This document contains no calculations or measurements, only machine-learned estimates of what each named method would give. Some random noise has been added.

According to ML-predicted HSE06, the pair binding energy (neutral charge states, negative if unbound) for the 1NN complex of Al substituting for Ge with N substituting for Ge in SiGe, ordered as zinc blende (the real alloy is random) equals about 0.9 eV.
Based on ML-predicted HSE06, the stepwise interstitial binding energy for H at an interstitial site attached to the N4V complex in Si (Fd-3m) (remark: all defects neutral) is estimated at about 1.8 eV.
Modelling an interstitial Li atom adjacent to the Ni-on-Ge substitution in SiGe with ML-predicted HSE06, one finds that the pair binding energy (neutral charge states, negative if unbound) is about 1.50 eV.
For the binding energy of the added interstitial of the vacancy-dopant cluster Sb3V in Ge (Fd-3m) with an interstitial B atom attached (remark: all defects neutral), ML-predicted HSE06 yields 3.6 eV.
For the defect binding energy (pair and separate parts all uncharged, positive means bound) of the Co_i defect directly beside one La atom in place of a host Si atom in SiGe, ordered as zinc blende (the real alloy is random), ML-predicted HSE06 yields about 1.8 eV.
We consider an interstitial Nb atom bound to a vacancy decorated with three Al on adjacent substitutional sites in Ge, for which the ML-predicted HSE06 neutral-interstitial binding energy is about 2.50 eV.
The interstitial-to-cluster binding energy obtained with ML-predicted HSE06 for a single Ru interstitial added to the BV complex in germanium (remark: all defects neutral) is 4.6 eV.
The overall binding energy obtained with ML-predicted HSE06 for a vacancy decorated with one Be and one Ga on adjacent substitutional sites in Si (remark: all defects neutral) is 3.1 eV.
The ML-predicted HSE06 number for the binding energy of the added interstitial of the SbV cluster in Ge after capturing Au at an interstitial site (remark: all defects neutral) is 3.97 eV.
Within ML-predicted HSE06, the capture energy (drop in energy on adding one neutral interstitial to the neutral cluster) for the complex formed when one Zn atom in an interstitial position joins the vacancy-dopant cluster Be4V in Ge comes to 2.7 eV.
Estimated sequential binding energy (energy with which the preformed neutral cluster holds one further neutral interstitial) for the complex formed when Mo at an interstitial site joins a vacant site bordered by two B in substitutional positions in silicon (ML-predicted HSE06): about 3.9 eV.
The ML-predicted HSE06 prediction for the full dissociation energy (cost of separating the cluster into a vacancy and individual dopants, all neutral) of the vacancy-dopant cluster S3SbV in germanium is 8.0 eV.
The value we adopt for the ML-predicted HSE06 binding energy (energy released when two neutral defects form a neutral pair) of substitutional Ru on the Ge site directly beside interstitial Au in SiGe, ordered as zinc blende (the real alloy is random) is about 1.4 eV.
For the neutral complex binding energy of the Sc_i defect directly beside Cu on the Si sublattice in SiGe, ML-predicted HSE06 yields 2.29 eV.
Estimated binding energy (energy released when two neutral defects form a neutral pair) for the nearest-neighbour pair of the Zr-on-Ge substitution and interstitial C in SiGe (F-43m) (ML-predicted HSE06): 2.68 eV.
